These calculated values have been blurred a little, so none is exact.

The approximate r²SCAN with HSE06 band edges hole barrier for a Ni<sub>2</sub>In<sub>3</sub>/ZnS(001) stack (remark: this method failed its lab check) is about 1.91 eV.
System: a Fm-3m Ag(100) contact on Pnma LaYO<sub>3</sub>(100) (remark: this method failed a lab check: a barrier's change between two metals on one substrate); functional: approximate r²SCAN+rVV10 with HSE06 band edges; hole barrier: about 3.0 eV.
We consider an Im-3m Mo(110) contact on Cmc2<sub>1</sub> SrBi<sub>2</sub>Ta<sub>2</sub>O<sub>9</sub>(100) (remark: this method failed a lab check: a barrier's change between two metals on one substrate), for which the approximate r²SCAN+rVV10 with HSE06 band edges hole barrier is 2.43 eV.
Using approximate r²SCAN+rVV10 with HSE06 band edges, we find that the hole barrier for the 1L-TiS<sub>3</sub>/TaS<sub>2</sub> interface (remark: this method failed a lab check: a barrier's change between two contacts, against spectra) is about -0.06 eV.
When CoTi on amorphous HfSiO4 (remark: a learned potential made the glass; doubtful) is treated with approximate r²SCAN with HSE06 band edges, the hole barrier is 4.53 eV.
Evaluating the hole barrier for V on ZnSe(110) (remark: this method failed a lab check: a barrier's change between two contacts on one III–V crystal; this method failed a lab check: a barrier's change between two nitrides or other such compounds on Si or Ge) with approximate r²SCAN with HSE06 band edges gives 2.1 eV.
Evaluating the hole barrier for Im-3m Fe(110) on P63/mmc WS2(0001) (remark: this method failed a lab check: a barrier's change between two metals on one substrate) with approximate r²SCAN+rVV10 with HSE06 band edges gives about 0.9 eV.
